Task: estimate the ML-r2SCAN result for NPd2Ge2 (I4/mmm).
Answer: modulus of hydrostatic compression 135 GPa

Task: estimate the ML-r2SCAN+rVV10 with HSE06 band edges result for the Bi(0001)/Sr4P2O(001) interface, lattice match 3 (remark: this method failed a lab check).
Answer: hole injection barrier 0.91 eV

Q: What does ML-r2SCAN give for HfCO4 (P1, #1)?
A: The band gap Eg neglecting spin-orbit coupling (r2SCAN) is 4.78 eV.

Q: What does ML-r2SCAN give for Au2La2Ba (P21/m, #11)?
A: The electronic DOS at the Fermi energy is 0.95 per eV per atom.

Q: What does ML-r2SCAN give for ScNi4Al3 (R-3m)?
A: The imaginary part of the interband dielectric function at 1.25 eV is 16.1.

Task: estimate the ML-r2SCAN result for Al4Li4Cu (I4/mmm, #139).
Answer: universal elastic anisotropy index 1.62

Task: estimate the ML-r2SCAN result for Ge14MoIr7Pt12 (P-62m, #189).
Answer: single-crystal elastic constant C12 170 GPa

Q: What does ML-r2SCAN give for Ca13Zr9In4Ga12 (P-4m2)?
A: The imaginary part of the interband dielectric function at 2 eV is 19.3.

Q: What does ML-r2SCAN give for CoScO3 (P63cm, #185)?
A: The frequency of the highest phonon mode is 728 cm⁻¹.

Task: estimate the ML-r2SCAN+rVV10 shifted to the HSE06 gap result for Rh2TiFr2S4 (Fmmm, #69).
Answer: ideal solar conversion efficiency of a 0.5 micron thick PV cell without phonon-assisted absorption 25.7 %

Task: estimate the ML-r2SCAN+rVV10 result for U2Pm3I5Cl10 (Ccce, #68).
Answer: density-of-states mass of conduction electrons 5.4 m_e

Task: estimate the ML-r2SCAN+U shifted to the HSE06 gap result for TlSr2O3F3 (Imma, #74).
Answer: ideal solar conversion efficiency of a 0.5 micron thick PV cell without phonon-assisted absorption 1.5 %